Crystal, Symmetry, System, Method, Remark, Result
cubic TbHg(111)/face-centered cubic Au(111) interface, -, -, ML-r2SCAN+rVV10, this method failed a lab check, work of separation 2.90 J m-2
I in Ag at 800 K, -, -, ML-r2SCAN, -, intergranular segregation free energy -0.60 eV
β-Ga1.25Al0.75O3/β-Al0.25In0.25Ga1.5O3 heterojunction grown on β-AlIn0.5Ga0.5O3(001), -, -, an ML model of a dielectric-dependent hybrid+SOC, this method failed a lab check, conduction band discontinuity ΔEc (positive if higher in β-Al0.25In0.25Ga1.5O3) -0.58 eV
cubic Bi4Cu3Ce3, No. 220, antisite copper on the cerium sublattice, ML-r2SCAN+rVV10 with HSE06 band edges, further charges may be stable, acceptor ionization energy (0/1-) 0.04 eV
hexagonal K3YSi2O7, P6_3/mcm, "neutral V_{O} center, oxygen-rich environment", ML-r2SCAN, -, E_f 6.21 eV
monoclinic LuY15O24, C2, -, ML-r2SCAN+U, -, bulk modulus 151 GPa
orthorhombic BaWOS2, Pna2_1, -, ML-r2SCANh, -, static relative permittivity 13.9
monoclinic V4SnO8, C2/m, H_{i} center, "an ML model of the study of a defect (r2SCAN, against HSE06's band edges, with one trapped carrier's self-interaction removed)", further charges may be stable, ΔHf of the defect at EF = E_VBM + Eg/2 in its most favorable growth limit 0.66 eV
Ag2InO3, Fdd2, -, ML-r2SCAN+rVV10, -, plasma energy 1.17 eV
CaB4Se7, Pmn21, (110) surface, ML-RPBE, -, C adsorption energy (RPBE) 4.05 eV
orthorhombic CaCdFe2Co6Ag4, Pmm2, -, ML-PBEsol, -, bulk modulus 115 GPa
Sc2Zr2Rh3, R-3m, (10-14) surface, ML-r2SCAN, -, γ_surf 1.68 J m-2
amorphous As16In13Se65Si6, -, -, ML-r2SCAN+D3, a learned potential made the glass, E_form -0.28 eV per atom
IrSi on ZnO(10-10), -, -, ML-r2SCAN with HSE06 band edges, this method failed a lab check, electron barrier height -0.06 eV
amorphous Ge28S18Te54, -, -, ML-r2SCAN+rVV10, a learned potential made the glass, ρ 4.83 g/cc
monoclinic Ba18Cu3H16C18N8Cl9, P2_1/c, -, ML-r2SCAN+rVV10, -, hole effective mass 6.8 m0